## monoclinic BaB2Se4 (space group Cc), Cl incorporated on the Se sublattice (ClSe)
ML-r2SCAN+rVV10 with HSE06 band edges results
remark: further charges may be stable
acceptor ionization energy (0/-1): 2.65 eV

## hexagonal UIrAl (11-21) (space group P-62m)
ML-r2SCAN results
ΔE_O* (r2SCAN): -2.71 eV

## Lu0.7Ti0.3O1.65/4H-SiC stack
ML-r2SCAN with hybrid band edges results
remark: a learned potential made the glass; this method failed a lab check
CBO (Lu0.7Ti0.3O1.65 relative to 4H-SiC): 0.09 eV

## tetragonal CsZr3Ru2Po (space group I4/mmm)
ML-r2SCAN results
shear modulus G: 24.2 GPa

## triclinic Hg2Si2Sb3P (space group P1)
ML-HSE06 results
estimated bandgap energy: 0.33 eV

## eulytite-type Bi4Ge3O12(100)/orthorhombic Ca2SnO4(010), coincidence cell 3
ML-r2SCAN+rVV10 with HSE06 band edges results
valence band offset of Bi4Ge3O12 with respect to Ca2SnO4: 0.30 eV

## MgPd/6H-SiC(000-1) interface
ML-r2SCAN results
interface energy: 1.80 J/m²

## cubic lithium sulphide (Li2S) (space group Fm-3m), (111)-oriented surface, from the bulk band edges
ML-r2SCAN results
VBM depth below vacuum: 4.80 eV